formula & space group & theory & result \\
\hline
GdNaOSe & P4/nmm & ML-r²SCAN & magnetic moment 0.00 μB/atom \\
KCaN$_{2}$H$_{3}$ & Pnma & ML-HSE06 & birefringence 0.05 \\
FeVMnHO$_{8}$ & P$\bar{1}$ & ML-r2SCAN+U & hole density-of-states effective mass 9 m_0 \\
monoclinic Cr$_{2}$NaK$_{3}$O$_{8}$ & - & ML-r²SCAN & vibrational free energy F$_{vib}$ at T = 200 K 45 meV per atom \\
TiCuO$_{3}$ & R$\bar{3}$ & ML-r²SCAN & energy by which FM order is favored over the best competing order -12 meV per magnetic atom \\
GaAu$_{2}$ & P$\bar{6}$2m & ML-r²SCAN & Fermi-surface rms average of v$_{F}$ 10 ×10⁵ m/s \\
Nb$_{3}$SbS$_{6}$ & P$\bar{6}$2m & ML-r2SCAN+rVV10 & N(E$_{F}$) including spin-orbit coupling 0.26 per eV per atom \\
RhIrSn$_{2}$Zr$_{2}$Mg$_{8}$ & P1 & ML-r²SCAN & log-log slope of magnetic moment versus volume 1.7 \\